Compound, Symmetry, Method, ν of the strongest IR band [cm-1]
Y3ScS6, P21/m, ML-r²SCAN+rVV10 and r²SCAN, 219
calcium pyrovanadate, "C2/m, #12", ML-DFT (r2SCAN), 774
CuSc(SO4)2, C2/m, ML-DFT (r2SCAN), 1018
Na3SbMoRh2WO12, "Cm, #8", ML-r²SCAN+U and HSE06, 620
GaIr2Nb2Sb, "I-42d, #122", ML-DFT (r2SCAN), 212
Ca2SrBaSb2O, "I4mm, #107", ML-r²SCAN+rVV10 and r²SCAN, 257
AgCs3O2, "Ibam, #72", ML-DFT (r2SCAN), 346
Sb2O5, Cm, ML-DFT (r2SCAN), 594
Na3Y2PuS6, C2/m, ML-r²SCAN+rVV10 and r²SCAN, 194
In2Se5, "Cc, #9", ML-r²SCAN+rVV10 and r²SCAN, 129
Cr4MnZnSe8, "F-43m, #216", ML-r²SCAN and HSE06, 253
tellurium tetrafluoride, "C2/c, #15", ML-r²SCAN+rVV10 and r²SCAN, 420
BiKO2, "Fd-3m, #227", ML-DFT (r2SCAN), 179
MnHfAs2O8, "I-4m2, #119", ML-r²SCAN+U and HSE06, 778
praseodymium titanate, "Fd-3m, #227", ML-DFT (r2SCAN), 134
VWO5, Cm, ML-r²SCAN+U and HSE06, 558
C6H12MnO14As2, "P-1, #2", ML-r²SCAN+U+rVV10 and HSE06, 3074
AgCa2AsS4, "R-3, #148", ML-DFT (r2SCAN), 261
V3CaO6, "P21/c, #14", ML-r²SCAN+U and HSE06, 440
AgLaGeSe3, "P21/m, #11", ML-r²SCAN+rVV10 and r²SCAN, 103
UMnSr4O8, "Cmmm, #65", ML-r²SCAN+U and HSE06, 464
LiTbSe2, R-3m, ML-r²SCAN and PBEsol, 153
KCaBa2O6, "P-1, #2", ML-PBEsol+U, 256
CuSrO2, "P4/nmm, #129", ML-r²SCAN+U and HSE06, 387
SnP3O8, "P1, #1", ML-PBEsol+U, 1024
Al4GeO8, "C2/m, #12", ML-DFT (r2SCAN), 578
Zr3La4S12, "P1, #1", ML-DFT (r2SCAN), 180
V3HfO8, "Cm, #8", ML-r²SCAN+U and HSE06, 520
TiMn2Te2O8, "P-1, #2", ML-r²SCAN+U and HSE06, 527
B2PS, P-3m1, ML-DFT (r2SCAN), 712
B2WO6, "P42/mnm, #136", ML-DFT (r2SCAN), 1094
TiMnO4, I41md, ML-r²SCAN+U and HSE06, 299